Values estimated by a neural network for possibly hypothetical materials (not calculations).

ML-r²SCAN on a learned potential's paths run on Ag3Zn2 in Immm, Ag_{i} migration, path: the easiest finished: migration energy = 0.0 eV
ML-r²SCAN on a learned potential's paths run on Ca2HfTiO6 in Fm-3m, vacancy-mediated Ca self-diffusion, ion charge: 2, path: the easiest finished: migration energy = 2.7 eV
ML-r²SCAN on a learned potential's paths run on La2Ga3Si in Fmmm, Ga_{i} migration, path: the easiest finished: migration energy = 0.5 eV
ML-r²SCAN on a learned potential's paths run on Ca6Zn16N in Im-3m, vacancy-mediated Zn self-diffusion, path: the easiest finished: migration energy = 0.4 eV
ML-HSE06 on a learned potential's paths run on NaAlGeO4 in I-4, Na_{i} migration, ion charge: 2, path: the easiest finished: migration energy = 0.5 eV
ML-r²SCAN+rVV10 on a learned potential's paths run on barium disulfide in I4/mcm, Ba_{i} migration, ion charge: 2, path: the easiest finished: migration energy = 0.3 eV
ML-HSE06 on a learned potential's paths run on HgCdSe2 in P-4m2, vacancy-mediated Se self-diffusion, ion charge: -2, path: the easiest finished: migration energy = 0.8 eV
ML-r²SCAN+rVV10 on a learned potential's paths run on CaSc3Se4 in P63/mmc, Ca migration by the interstitial mechanism, path: the easiest finished: migration energy = 0.7 eV
ML-r²SCAN on a learned potential's paths run on SrSnTe2 in R-3m, Sn migration by the vacancy mechanism, charge: 1, path: the easiest finished: migration energy = 1.4 eV
ML-r²SCAN+rVV10 on a learned potential's paths run on CdSnP2 in I-42d, Cd migration by the vacancy mechanism, charge: 2, path: the easiest finished: migration energy = 1.2 eV
ML-r²SCAN on a learned potential's paths run on ScTa2C2 in C2/c, C_{i} migration, path: the easiest finished: migration energy = 1.9 eV
ML-HSE06 on a learned potential's paths run on tetraaluminium tricarbide in R-3m, vacancy-mediated Al self-diffusion, ion charge: 3, path: the easiest finished: migration energy = 0.9 eV
ML-HSE06 on a learned potential's paths run on SrLaTcN4 in P2_1/m, vacancy-mediated La self-diffusion, ion charge: 3, path: the easiest finished: migration energy = 2.0 eV
ML-HSE06 on a learned potential's paths run on InSbTe3 in Pnma, vacancy-mediated In self-diffusion, ion charge: 3, path: the easiest finished: migration energy = 1.0 eV
ML-HSE06 on a learned potential's paths run on Ca2CrSbO6 in P2_1/m, vacancy-mediated Ca self-diffusion, ion charge: 2, path: the easiest finished: migration energy = 2.8 eV
ML-r²SCAN on a learned potential's paths run on SnNb2S6 in C2/c, S migration by the vacancy mechanism, charge: -2, path: the easiest finished: migration energy = 0.8 eV
ML-r²SCAN on a learned potential's paths run on BaCu2SiTe4 in P3_121, vacancy-mediated Te self-diffusion, ion charge: -2, path: the easiest finished: migration energy = 0.9 eV
ML-HSE06 on a learned potential's paths run on In6MgO12 in R-3, vacancy-mediated In self-diffusion, ion charge: 3, path: the easiest finished: migration energy = 1.6 eV
ML-r²SCAN on a learned potential's paths run on Ca2NiGa in R3m, vacancy-mediated Ni self-diffusion, path: the easiest finished: migration energy = 0.9 eV
ML-r²SCAN+rVV10 on a learned potential's paths run on C14H14AgN5O3 in P2/c, vacancy-mediated Ag self-diffusion, ion charge: 1, path: the easiest finished: migration energy = 1.7 eV
ML-r²SCAN on a learned potential's paths run on Mo3Ge in Pm-3n, Mo_{i} migration, path: the easiest finished: migration energy = 0.5 eV
ML-r²SCAN on a learned potential's paths run on Sr2Cu3O5 in Cmmm, Sr_{i} migration, ion charge: 2, path: the easiest finished: migration energy = 1.7 eV
ML-r²SCAN on a learned potential's paths run on BaY2SnSe6 in Pnnm, Y migration by the interstitial mechanism, charge: 1, path: the easiest finished: migration energy = 1.4 eV
ML-r²SCAN on a learned potential's paths run on W5Be3 in I4/mcm, vacancy-mediated W self-diffusion, path: the easiest finished: migration energy = 2.4 eV